{"compound": "hexagonal InGaO₃(0001)/hexagonal Si₃N₄(10-10) heterostructure", "method": "ML-r2SCAN+rVV10 with HSE06 band edges", "valence offset (film less substrate) [eV]": -1.99}
{"compound": "tetragonal SnO(001)/monoclinic NiWO₄(120) heterostructure", "method": "ML-r2SCAN+rVV10 with HSE06 band edges", "valence offset (film less substrate) [eV]": 2.63}
{"compound": "tetragonal CuGaSe₂(110)/rhombohedral SrCN₂(01-12) heterostructure", "method": "ML-r2SCAN+rVV10 with HSE06 band edges", "valence offset (film less substrate) [eV]": 1.76}
{"compound": "rhombohedral RbLuS₂(10-14)/cubic CeO₂(110) heterostructure, lattice match 2", "method": "ML-r2SCAN+rVV10 with HSE06 band edges", "valence offset (film less substrate) [eV]": 1.93}
{"compound": "Fd-3m ZnAl2O4(110) on P-4m2 AlGaAs2(100) [zincblende (110)], fit 4", "method": "ML-r2SCAN+rVV10 with HSE06 band edges", "valence offset (film less substrate) [eV]": -3.42}
{"compound": "CaFe2O4-type SrY₂O₄(100)/4H SiC(10-10) heterostructure", "method": "ML-r2SCAN+rVV10 with HSE06 band edges", "valence offset (film less substrate) [eV]": -1.62}
{"compound": "rhombohedral KYS₂(0001)/cubic BaSe(100) heterostructure", "method": "ML-r2SCAN+rVV10 with HSE06 band edges", "valence offset (film less substrate) [eV]": 1.40}
{"compound": "Fm-3m LiF(100) on R-3m P2Te3(0001)", "method": "ML-r2SCAN+rVV10 with HSE06 band edges", "valence offset (film less substrate) [eV]": -4.66}